# Estimates from a network trained on simulations for possibly hypothetical materials (not calculations)

Within ML-DFT-HSE06, LaAgSe2 [P-3m1] is found to have a predicted bandgap of 2.25 eV.